Neural-network predictions (not first-principles results)

formula	theory	remark	CBO (insulator relative to the semiconductor) [eV]
amorphous V2O5 on a 4H-SiC substrate	ML-r2SCAN with hybrid band edges	a learned potential made the glass; this method failed a lab check	-0.1
amorphous ScNdO3 on a GaN substrate	ML-r2SCAN with hybrid band edges	a learned potential made the glass; this method failed a lab check; 4f levels left out	1.6
amorphous Er0.6Ta0.4O1.9 on a SiGe substrate	ML-r2SCAN with hybrid band edges	a learned potential made the glass; this method failed a lab check; 4f levels left out	1.8
amorphous Ti0.9La0.1O1.95 on a 1L MoTe2 substrate	ML-r2SCAN with hybrid band edges	a learned potential made the glass; this method failed a lab check	0.1
amorphous Al2Si2O7 on SiGe	ML-r2SCAN with hybrid band edges	a learned potential made the glass; this method failed a lab check	3.0
amorphous SnO on a 4H-SiC substrate	ML-r2SCAN with hybrid band edges	a learned potential made the glass; this method failed a lab check	0.1
amorphous Ca2Ga2O5 on a 1L WSe2 substrate	ML-r2SCAN with hybrid band edges	a learned potential made the glass; this method failed a lab check	1.5
amorphous Sc0.5Si0.5O0.39N0.91 on a GaN substrate	ML-r2SCAN with hybrid band edges	a learned potential made the glass; this method failed a lab check	1.5
amorphous In0.7Hf0.3O1.2N0.3 on a GaN substrate	ML-r2SCAN with hybrid band edges	a learned potential made the glass; this method failed a lab check	-0.9
amorphous Ge0.7P0.3O1.84Hf0.2 on a GaN substrate	ML-r2SCAN with hybrid band edges	a learned potential made the glass; this method failed a lab check	2.3
amorphous Si0.8Ge0.2O1.71N0.19 on a 4H-SiC substrate	ML-r2SCAN with hybrid band edges	a learned potential made the glass; this method failed a lab check	2.1
amorphous Ta0.7Ga0.3O2.2 on a 1L MoTe2 substrate	ML-r2SCAN with hybrid band edges	a learned potential made the glass; this method failed a lab check	0.7